Approximate values from a learned model for real and hypothetical materials (not calculations):

GaPtO<sub>4</sub>(10-1) surface (space group No. 14) by ML-DFT-r2SCAN => surface energy 1.4 J/m²
W host with Nb solute at T = 550 K by ML-DFT-r2SCAN => free energy of segregation to grain boundaries -0.3 eV
Ni(001)/NaF(110) (rock salt type) by ML-r2SCAN+rVV10 with HSE06 band edges => electron barrier 3.2 eV
BaSc<sub>2</sub>As<sub>2</sub>O (space group No. 123), paired As-on-Sc and Sc-on-As antisites, charge: 0 by ML-DFT-r2SCAN => energy to exchange two nearby atoms 6.6 eV
Zn<sub>0.3125</sub>Hg<sub>0.6875</sub>Te/Mg<sub>0.25</sub>Cd<sub>0.75</sub>Te (substrate: CdTe(001)) by ML-HSE06 + spin-orbit coupling (remark: this method failed a lab check) => electron barrier from the first layer into the second 0.9 eV
Na<sub>2</sub>Si<sub>2</sub>NiPb<sub>2</sub>O<sub>9</sub> (space group No. 59) by ML-r2SCAN+U+rVV10, with HSE06's ε∞ => static permittivity 11
Ni<sub>24</sub>Ge<sub>7</sub>S<sub>6</sub>(01-1) surface (space group No. 1) by ML-r2SCAN+rVV10 => work function 4.9 eV
amorphous In67Ga15Al12Zn6 oxide by ML-r2SCAN+rVV10 (remark: a learned potential made the glass) => density 6.2 g/cm³
MnTi<sub>4</sub>S<sub>8</sub> (space group No. 166), neutral manganese vacancy (V<sub>Mn</sub>), manganese chemical potential at its upper limit by ML-r2SCAN+rVV10 => defect formation energy 2.0 eV
Sr2Ca2Mg5Os3 (space group Pm) by ML-DFT-r2SCAN => plasma frequency 2.6 eV
Fddd RuAl2(111) on I41/amd ThCl4(101) by ML-r2SCAN+rVV10 (remark: this method failed a lab check) => work of separation 0.5 J/m²
Cu<sub>3</sub>Au(111)/1L MoS<sub>2</sub> contact by ML-r2SCAN+rVV10 => unrelaxed work of separation 0.8 J/m²